Approximate values: calculated results with some random noise added.

When a complex of substitutional phosphorus on the germanium site and an oxygen vacancy in alpha-quartz GeO₂ (P3₁21) (remark: the host may rearrange around P_Ge(-1)) is treated with approximate r2SCAN meta-GGA, the binding energy (positive if they attract) (P_Ge(-1) + v_O(0) → P_Ge–v_O(-1)) is -0.17 eV.
Question: For a complex of a nitrogen-on-oxygen antisite defect and a nitrogen-on-oxygen antisite defect in sinoite (Si₂N₂O), what is the binding energy (positive if they attract) (N_O(0) + N_O(0) → N_O–N_O(0)) in approximate PBE0? Answer: about 0.52 eV.
The approximate r2SCAN meta-GGA result for the binding energy (positive if they attract) (Nb_Ti(+1) + v_O(+2) → Nb_Ti–v_O(+3)) of Nb on Ti's site next to a vacancy of O in tetragonal SrTiO3 (I4/mcm) (remark: sensitive to the host's soft mode; the perfect host can distort, which the reference lacks) is -0.53 eV.
Applied to a complex of substitutional boron on the aluminum site and substitutional sulfur on the nitrogen site in wurtzite AlN (P6₃mc), approximate r2SCAN meta-GGA gives the binding energy (positive if they attract) (B_Al(0) + S_N(+1) → B_Al–S_N(+1)) as 1.0 eV.
The binding energy (positive if they attract) (Ti_Hf(+2) + Zr_Hf(0) → Ti_Hf–Zr_Hf(+2)) for a complex of substitutional titanium on the hafnium site and substitutional zirconium on the hafnium site in HfO₂ (Pca2₁) (remark: the host may rearrange around Ti_Hf(+2)), according to approximate HSE06 hybrid DFT, is about 0.28 eV.
In this work, the binding energy (positive if they attract) (Ge_Al(+1) + Mg_Al(-1) → Ge_Al–Mg_Al(0)) for a complex of substitutional germanium on the aluminum site and substitutional magnesium on the aluminum site in sapphire (Al₂O₃) at the approximate r2SCAN meta-GGA level is about 0.6 eV.
In the case of a complex of substitutional lanthanum on the zirconium site and substitutional scandium on the zirconium site in m-ZrO₂, the binding energy (positive if they attract) (Fermi level at the conduction band's bottom) from approximate HSE06 hybrid DFT is about -0.1 eV.
Next is a complex of substitutional magnesium on the boron site and a boron vacancy in h-BN (P6₃/mmc) (remark: Mg_B–v_B(+1) can rearrange into a lower defect; Mg_B–v_B can rearrange into a lower defect; v_B can rearrange into a lower defect), where approximate HSE06 hybrid DFT puts the binding energy (positive if they attract) (Mg_B(+1) + v_B(0) → Mg_B–v_B(+1)) at about 3.4 eV.
We report the approximate HSE06 hybrid DFT binding energy (positive if they attract) (B_Si(0) + Si_Hf(0) → B_Si–Si_Hf(0)) for a complex of substitutional boron on the silicon site and a silicon-on-hafnium antisite defect in HfSiO₄ (I4₁/amd) as 1.03 eV.
In the case of a complex of substitutional silicon on the gallium site and substitutional tin on the gallium site in zinc-blende GaAs, the binding energy (positive if they attract) (Si_Ga(+1) + Sn_Ga(+1) → Si_Ga–Sn_Ga(+2)) from approximate HSE06 hybrid DFT is about -0.4 eV.
Approximate r2SCAN meta-GGA | C on O's site next to Mg on In's site in bixbyite In2O3 (Ia-3) (remark: C_O–Mg_In(+3) has rearranged away from the named sites; the host may rearrange around C_O(+4)) | binding energy (positive if they attract) (C_O(+4) + Mg_In(-1) → C_O–Mg_In(+3)) | about 2.0 eV
[approximate HSE06 hybrid DFT] The binding energy (positive if they attract) (B_Si(-1) + P_Si(-1) → B_Si–P_Si(-2)) for a complex of substitutional boron on the silicon site and substitutional phosphorus on the silicon site in HfSiO₄ (I4₁/amd) is -0.3 eV.
System: a complex of substitutional germanium on the aluminum site and substitutional lanthanum on the aluminum site in alpha-Al₂O₃; functional: approximate HSE06 hybrid DFT; binding energy (positive if they attract) (Ge_Al(+1) + La_Al(+1) → Ge_Al–La_Al(+2)): 0.13 eV.
If approximate r2SCAN meta-GGA is used for Te on P's site next to Zn on Ga's site in zinc-blende GaP (F-43m), the resulting binding energy (positive if they attract) (Te_P(+1) + Zn_Ga(-1) → Te_P–Zn_Ga(0)) is 0.5 eV.
For a complex of substitutional yttrium on the aluminum site and substitutional zinc on the aluminum site in 2H-AlN, the approximate HSE06 hybrid DFT binding energy (positive if they attract) (Y_Al(0) + Zn_Al(-1) → Y_Al–Zn_Al(-1)) is -0.44 eV.
The predicted binding energy (positive if they attract) (F_O(+1) + N_O(-1) → F_O–N_O(0)) for F on O's site next to N on O's site in hexagonal La2O3 (P-3m1), using approximate HSE06 hybrid DFT, is about 0.0 eV.
Approximate HSE06 hybrid DFT predicts the binding energy (positive if they attract) (Hf_Ga(+1) + Zr_Ga(+1) → Hf_Ga–Zr_Ga(+2)) for a complex of substitutional hafnium on the gallium site and substitutional zirconium on the gallium site in beta-Ga₂O₃ (C2/m) to be -0.15 eV.
